Learned estimates of DFT results for materials that may not exist.

| compound | symmetry | case | method | remark | result |
|---|---|---|---|---|---|
| ordered Ta₀.₇₅Nb₀.₂₅Te₂ | R3̄m | - | ML-HSE06 | - | estimated band gap 0.0 eV |
| Ti39N41 | P-3m1 | (0001) surface | an ML model of the study of adsorption in HSE06+D4 (starting from r²SCAN's structures) | - | adsorption energy of CO by HSE06+D4 -0.8 eV |
| MgMn2Pd5 | I4/mmm | - | ML-r²SCAN | - | energy of formation -0.5 eV/atom |
| C₆H₁₀F₆N₂Sn | P2/c | - | ML-r²SCAN+rVV10 | - | hole mass 6 m_e |
| strontium aluminum zirconium oxide (Sr₂Al₂ZrO₇) | P2₁ | - | ML-HSE06 | - | estimated band gap 5.9 eV |
| Ce₂(CN₂)NI | Cmmm | for T = 300 K | ML-r²SCAN | - | isotopically pure lattice thermal conductivity 2.8 W/(m K) |
| (3 1 1̄)-oriented Sc₆InP₂S₃ surface | C2/m | - | ML-PBEsol | - | work function 3.5 eV |
| a-AlLaZrON (14.6 at.% Al, 12.6 at.% La, 12.2 at.% Zr, 51.5 at.% O and 9.1 at.% N) | - | - | ML-r²SCAN+rVV10 | a learned potential made the glass | density 5.1 g/cm³ |
| MnSeS | P3m1 | - | ML-r²SCAN+rVV10 | without LO-TO splitting | top optical phonon 342 cm-1 |
| iron aluminum boride (Fe₆Al₂B) | Fm3̄m | - | ML-r²SCAN, quasi-harmonic to first order | - | mean linear thermal expansion at 300 K by r2SCAN 12 10⁻⁶/K |
| Ca-La-In compound CaLaIn₄ | Cmcm | (1 0 0) slab | ML-r²SCAN+rVV10 | - | work function 3.8 eV |
| ML MoSi₂N₄ on a Tl(0001) electrode | - | - | ML-r²SCAN+rVV10 with HSE06 band edges | this method failed a lab check | electron barrier 0.0 eV |
| ML SnS₂ on a ZrC(100) electrode | - | - | ML-r²SCAN+rVV10 with HSE06 band edges | this method failed a lab check | electron barrier 0.1 eV |
| Zn₂SiP₂Te | I4̄m2 | temperature: 300 | ML-r²SCAN+rVV10 | - | mean lattice thermal conductivity with one isotope of each element at 300 K by the Boltzmann equation in r2SCAN 20 W/(m K) |
| P63/mmc Zr(10-10) on P4/mbm KAlF4(001) | - | - | ML-r²SCAN+rVV10 with HSE06 band edges | this method failed a lab check | electron barrier 2.7 eV |
| calcium neodymium aluminum oxide (CaNdAlO₄) | Cmmm | - | ML-r²SCAN | - | shear modulus 108 GPa |
| ruthenium manganese germanide (Ru₂MnGe) | P4/mmm | - | ML-r²SCAN | - | plasma frequency 3.8 eV |
| zirconium indium boride (ZrInB) | P3̄m1 | - | ML-PBEsol | - | phonon-limited resistivity at 300 K 16 μΩ cm |
| (0 0 1)-oriented BaGe₂As₂ surface | P4₂mc | - | ML-r²SCAN+rVV10 | - | surface energy 0.8 J/m2 |
| Ba₂OTe(001) with a Ca₂Ge(001) overlayer | - | - | ML-r²SCAN+rVV10 | this method failed a lab check | work of separation 0.5 J/m² |
| Ti-Pd-Mg compound Ti₃PdMg₄ | P4/mmm | - | ML-r²SCAN | - | estimated band gap 0.0 eV |
| LiCu4(PaO4)3 | C2/c | - | ML-r²SCAN | - | hole mass 6 m_e |
| Si0.3125Ge0.59375Sn0.09375/Si0.5Ge0.5 on GaAs(001) | - | - | ML-HSE06 + SOC | this method failed a lab check | hole barrier from the first layer into the second 0.3 eV |
| magnesium phosphide (MgP₂) | Pna2₁ | (3 2 0) slab, from the bulk band edges | ML-r²SCAN | - | ionization energy 5.1 eV |
| Ni5V2O8 | Immm | - | ML-r²SCAN+U | - | mean electron mass 6 m_e |
| bandylite (Cu[B(OH)₄]Cl) | - | - | ML-HSE06 | - | estimated band gap 4.0 eV |
| La7InAl7SbO24 | P1 | - | ML-r²SCAN | - | bulk modulus 174 GPa |
| SnTa2O7 | C2/c | - | ML-r²SCAN | - | shear modulus 88 GPa |
| (2 0 1̄)-oriented InPS₃ surface | C2/m | from the bulk band edges | ML-HSE06 | - | ionization energy 6.0 eV |
| NaGeB3O7 | Pna21 | - | ML-r²SCAN | - | static permittivity 5.4 |
| Pt₃Nb electrode on a-ZrO₂ | - | - | ML-r²SCAN | a learned potential made the glass | unrelaxed work of separation 2.2 J/m² |
| yttrium bismuth indium oxide (YBi₂InO₆) | P2₁/c | - | ML-r²SCAN | - | bulk modulus 132 GPa |